TiSi₂(021) [Cmcm]/Ba₂ZrO₄(001) stack
functional: ML-r2SCAN+rVV10 with HSE06 band edges
remark: this method failed a lab check
barrier height ΦBn: 0.8 eV

Nb₅HfN₄ (P6̄m2, No. 187)
functional: ML-DFT (PBEsol)
predicted electronic band gap: 0.0 eV

CuAu(101) on BaO-ended BaZrO3(001) (cubic perovskite structure)
functional: ML-r2SCAN+rVV10
remark: this method failed a lab check
ideal work of separation: 0.8 J m-2

Hf₂Ga₃/Ge(110) Schottky contact
functional: ML-r2SCAN with HSE06 band edges
remark: this method failed a lab check
barrier height ΦBn: 0.5 eV

Ac₃NdSi₂O₁₀ (P2₁/c, No. 14)
functional: ML-r2SCAN meta-GGA
static dielectric constant κ: 16

Ag3VTe2S2 (Cmm2)
functional: ML-r2SCAN meta-GGA
modulus of rigidity (G): 9 GPa

Li₈CoN₃ (C2/m, No. 12)
functional: ML-r2SCAN meta-GGA
remark: without LO-TO splitting
ω_max(Γ): 824 1/cm

LaAcBeS₄ (Imma, No. 74), Zr incorporated on the La sublattice (Zr_La)
functional: ML-r2SCAN+rVV10 with HSE06 band edges
remark: further charges may be stable
ε(+/0) − Ev: 1.9 eV

Mn₃HfSb (C2/m, No. 12), (1 1 3̄) surface
functional: ML-r2SCAN meta-GGA
vacuum work function: 4.0 eV

melt-quenched amorphous As₃₃Sb₂₀Te₁₉Se₁₈S₁₀
functional: an ML model of a learned potential
density: 4.9 g/cm3

GaNiP2 (Pnma)
functional: ML-r2SCAN meta-GGA
electron-phonon resistivity at 300 K: 33 μΩ·cm

WN/InGaP₂(110) Schottky contact
functional: ML-r2SCAN meta-GGA
interfacial energy γ: -1.0 J m-2